crystal & space group & system & functional & result \\
\hline
Na3Fe2(PO4)3 & P4/mbm & - & ML-HSE06 & electronic permittivity 2.98 \\
S2SnSrN4 (112) surface & Pmn21 & from the bulk band edges & ML-r2SCAN & ionization energy 4.87 eV \\
La4Ir2Pd & C2/m & - & ML-r2SCAN & predicted band gap 0.00 eV \\
CoGa on a N-terminated diamond (100) substrate & - & - & ML-r2SCAN & interface energy 3.20 J/m² \\
Lu3Cu3Pt8 & Immm & - & ML-r2SCAN & plasma frequency 3.37 eV \\
Cd9S7Se2 & P-4m2 & - & ML-HSE06 & predicted band gap 1.90 eV \\
Rb2RuNOF5 & I4mm & - & ML-r2SCAN & predicted band gap 2.19 eV \\
K3NbTeS3 & Pm & - & ML-r²SCAN+rVV10 & mean electron effective mass 1.71 m_e \\